ordered Al3Si0.75Ge0.25CN3 (space group P-4), copper at an interstitial site by an ML model of the study of a defect (r²SCAN, against HSE06's band edges) (remark: further charges may be stable) => mid-gap defect formation energy in the most favourable chemical-potential limit 3.94 eV
RhTe(10-11) (P6_3/mmc)/MoS2(0001) (R3m) interface by ML-r²SCAN+rVV10 with HSE06 band edges (remark: this method failed a lab check) => Schottky barrier Φn 0.56 eV
CsAg2VSeS3 (space group P21) by ML-DFT-r2SCAN => clamped-ion permittivity ε∞ computed with the r2SCAN functional 5.29
La2NiAgC (space group P4/mmm) by ML-DFT-r2SCAN => plasma frequency 4.11 eV
ScRuP(102) surface (space group Pnma) by ML-DFT-r2SCAN => surface energy σ 1.84 J/m^2
Na2Li3Ho5Te10 (space group P3221) by ML-DFT-r2SCAN (remark: without LO-TO splitting) => ω_max(Γ) 280 cm-1
amorphous In-S-Mg (40 at.% S and 4 at.% Mg, balance In) by ML-r²SCAN+rVV10 (remark: a learned potential made the glass) => energy of formation from the elements -0.48 eV per atom
RuSi3Be16Al4 (space group P4/mmm) by ML-DFT-PBEsol => electron-phonon resistivity at 300 K 14.0 micro-ohm cm
WSi2(110) (I4/mmm)/Ge(100) (Fd-3m) interface by ML-r²SCAN+rVV10 with HSE06 band edges (remark: this method failed a lab check) => Schottky barrier Φn 0.70 eV
CsCuZrSe2S (space group Cmcm) by ML-optB86b-vdW => enthalpy of formation -1.26 eV per atom
NH4Br3 (space group P-1) by ML-DFT-HSE06 => estimated band gap 3.02 eV
CaYGa3(150) surface (space group Cmcm) by ML-DFT-r2SCAN => E_vac − EF 3.63 eV